Compound, Space group, Method, Result
Ba8ZrTi7O24, "I4mm, #107", ML-r2SCANh, electronic permittivity 5.01
Li6Mn2VH4Cl8, "Pmn2_1, #31", ML-r2SCAN+U+rVV10 and HSE06, electronic permittivity 2.89
K2AgSb, "F-43m, #216", ML-DFT (r2SCAN), electronic permittivity 8.2
BaCa2Pb4S7, "C2/m, #12", ML-DFT (r2SCAN), electronic permittivity by r2SCAN 7.53
silver monochloride (AgCl), "Pm, #6", ML-r2SCAN and r2SCAN+rVV10, electronic permittivity 4.23
Cu2InAlO2S2, P1, ML-DFT (r2SCAN), electronic permittivity 6.67
BaAlTaS5, "C2/c, #15", ML-DFT (r2SCAN), electronic permittivity 7.53
La5Y2Sc5Cu2O20, "P1, #1", ML-r2SCAN and HSE06, electronic permittivity 4.27
BaHoAgTe3, Cmcm, ML-hybrid DFT (HSE06), electronic permittivity 7.61
Li2Ca2FeCoSO5, "P4/nmm, #129", ML-hybrid DFT (HSE06), electronic permittivity 4.63
Be4ZnCd3Se8, "R3, #146", ML-DFT (r2SCAN), electronic permittivity 6.02
Cs20BiP3S16F8, "Amm2, #38", ML-DFT (r2SCAN), electronic permittivity by r2SCAN 2.93
Ag3PdF7, Cm, ML-hybrid DFT (HSE06), electronic permittivity 4.31
RbLiBeF4, "Pnma, #62", ML-DFT (r2SCAN), electronic permittivity 1.91
Gd3ScO6, Cmc21, ML-r2SCAN and HSE06, electronic permittivity 3.93
La3NSe3, "Pnma, #62", ML-DFT (r2SCAN), electronic permittivity 6.93
LiGaSeS, Cc, ML-hybrid DFT (HSE06), electronic permittivity 4.84
Sm2Co(SO4)2(TeO3)2, "P-1, #2", ML-hybrid DFT (HSE06), electronic permittivity 3.13
AcTa3ZnO10, "Cc, #9", ML-DFT (r2SCAN), electronic permittivity 4.80
Li2Hf2V5PO4F18, "C2/c, #15", ML-r2SCAN+U and HSE06, electronic permittivity 2.57
K4MnO3, "Cc, #9", ML-DFT (r2SCAN), electronic permittivity by r2SCAN 3.18
Sr2GdCu2VO8, I4/mcm, ML-hybrid DFT (HSE06), electronic permittivity 4.71
BaSrCu2O4, "Amm2, #38", ML-r2SCAN and HSE06, electronic permittivity 4.36
MnSe2O5, "Pbcn, #60", ML-hybrid DFT (HSE06), electronic permittivity 3.46